ML estimates for real and hypothetical materials (not calculations):

an ML model of a learned potential run on Si–Ti–O glass (26.7 at.% Si, 6.7 at.% Ti and 66.7 at.% O) finished: density = 2.36 g/cm³
ML-r2SCAN+rVV10 run on Hf–Ta–Nb–Si–O glass (17.6 at.% Hf, 8.2 at.% Ta, 3.1 at.% Nb, 2.5 at.% Si and 68.6 at.% O) (remark: a learned potential made the glass) finished: formation energy = -3.38 eV/atom